Predictions of a model fitted to DFT for materials that may not exist (not first-principles results):

With ML-r²SCAN, we obtain for a LaC₂/InP(110) Schottky junction an interface energy of -0.46 J/m².

With ML-HSE06, we obtain for Ge on Sb's site in BaSb2F12 (P-1) (remark: further charges may be stable) a transition level above valence band (0/-1) of 2.43 eV.

With ML-r2SCAN+rVV10 with HSE06 band edges, we obtain for the hexagonal InGaO₃(0001)/rhombohedral Ge₄As₂Te₇(0001) heterojunction a valence offset (film less substrate) of -3.44 eV.

Calculations on Tl₂SrAgCl₅ (R3̄, no. 148) with ML-r2SCAN+rVV10 yield an estimated band gap of 3.62 eV.

With ML-HSE06, we obtain for Ti₃V₃CrO₁₄ (I4/m, no. 87) an electronic permittivity of 5.64.

Calculations on K on Ba's site in Ba2YGaTe5 (Cmc21) with ML-r2SCAN+rVV10 with HSE06 band edges (remark: further charges may be stable) yield a transition level above valence band (0/-1) of 0.08 eV.

Calculations on Ti with Bi in solid solution (550 K) with ML-r²SCAN yield a free energy of segregation to grain boundaries of -0.39 eV.

Calculations on Zn₀.₄₇In₀.₃₂Zr₀.₂₁O₁.₃₇ glass with ML-r2SCAN+rVV10 (remark: a learned potential made the glass) yield a density of 6.01 g/cm³.